Within ML-r2SCAN, In₃Fe₅ in Cmmm, no. 65 is found to have a Young's modulus of 98 GPa.
ZrCdO₃ in P-1, no. 2 was studied in ML-r2SCAN, where its B/G equals 3.1.
Be₂CsCl₅ in C2, no. 5 was studied in ML-r²SCAN+rVV10 shifted to the HSE06 gap, where its absorption threshold for vertical transitions at α = 1 μm⁻¹ equals 7.5 eV.
Within ML-HSE06+SOC, InAlAs (In content 81.25%)/In₀.₈₁₂₅Al₀.₁₈₇₅As₀.₅Sb₀.₅, strained to GaSb (001) is found to have a predicted bandgap of In₀.₈₁₂₅Al₀.₁₈₇₅As of 0.54 eV.
AlInN₂(100) [wurtzite (11-20)] on top of GaAs(110), coincidence cell 3 was studied in ML-r²SCAN+rVV10, where its interface dipole equals -0.4 eV.
Within ML-r²SCAN+SOC, Tl₂Cs₃Cl₉ in R-3c, no. 167 is found to have a conduction-band spin-splitting coefficient α of 0.000 eV Å.
Within ML-r2SCAN, Ni₂₁Fe₃Sc₄C₅ in P6₃/mmc, no. 194 is found to have a highest magnetic moment on any atom of 3.1 Bohr magnetons.
Y6RuIr5 in Immm was studied in ML-r2SCAN, where its T_vis of a 10 nm film equals 46 %.